Surrogate-model predictions

| compound | functional | remark | W_sep [J m-2] |
|---|---|---|---|
| R-3m Bi2Se3 (0001) on P-3m1 Ge2Sb2Te5 (0001) | ML-r2SCAN+rVV10 | - | 0.33 |
| Im-3m W (100) on Pm-3m SrTl (111) | ML-r2SCAN+rVV10 | - | 2.42 |
| Pm-3m LiTl (110) on Im-3m Li (100) | ML-r2SCAN+rVV10 | - | 1.03 |
| Pnma Rb2ZnCl4 (001) on P212121 BaGeO3 (001) | ML-r2SCAN+rVV10 | - | 0.45 |
| Pnma Pt2Ge3(201) on Fm-3m Cu(110) | ML-r2SCAN+rVV10 | - | 2.77 |
| P6/mmm FeSn (10-10) on P63/mmc Cd (0001) | ML-r2SCAN+rVV10 | - | 1.34 |
| Im-3m W (100) on P4/mbm Nb3Si2 (110) | ML-r2SCAN+rVV10 | - | 5.61 |
| R-3m CdCN2(01-12) on R-3c Cr2O3(01-12) | ML-r2SCAN+rVV10 | - | 1.03 |
| Cr(110) on B-ended MgB2(0001) (aluminium diboride structure) | ML-r2SCAN+rVV10 | this method has passed no lab check, and failed one on pairs that react | 5.99 |
| V (110) bonded to Y2Si2O7 (110) | ML-r2SCAN+rVV10 | this method failed a lab check: a work of adhesion's change between two substrates | 1.64 |
| I4/m Hf5Te4 (110) on Pnma Ni2Ge (100) | ML-r2SCAN+rVV10 | - | 2.01 |
| P63/mmc C (0001) on P4/nmm TaMoN (001) | ML-r2SCAN+rVV10 | - | 0.64 |
| Pm-3m SrMg (100) on P6222 TaGe2 (0001) | ML-r2SCAN+rVV10 | - | 2.02 |
| Fm-3m Co2MnGa (100) on F-43m GaP (100) | ML-r2SCAN+rVV10 | this method failed a lab check: work of separation | 3.34 |
| P63/mmc CrSb (10-10) on Pm-3m FeRh (100) | ML-r2SCAN+rVV10 | - | 2.82 |
| Fm-3m Ni(100) on P63/mmc CaIn2P2(0001) | ML-r2SCAN+rVV10 | this method failed a lab check: work of separation | 2.51 |
| I4/mmm In(001) on R-3c AlF3(01-12) | ML-r2SCAN+rVV10 | this method failed a lab check: work of separation | 0.21 |
| P6/mmm LaZn5 (0001) on C2/c SnNb2O6 (100) | ML-r2SCAN+rVV10 | this method failed a lab check: work of separation | 1.27 |
| P4/mmm TaRu (101) on F-43m AlSb (110) | ML-r2SCAN+rVV10 | this method failed a lab check: work of separation | 2.38 |
| Fd-3m Bi2Ru2O7(111) on Fm-3m Cu(110) | ML-r2SCAN+rVV10 | - | 1.95 |
| I4/mmm WSi2 (110) on R-3m KYS2 (10-14) | ML-r2SCAN+rVV10 | this method failed a lab check: work of separation | 1.1 |
| Im-3m W(110) on Pm-3m Pd3Sn(110) | ML-r2SCAN+rVV10 | - | 4.31 |
| P-3m1 Ag2F (10-10) on I-42d ZnSnAs2 (100) | ML-r2SCAN+rVV10 | this method failed a lab check: work of separation | 1.53 |
| Pm-3m MgPd (110) on Fd-3m LiGa (111) | ML-r2SCAN+rVV10 | - | 1.33 |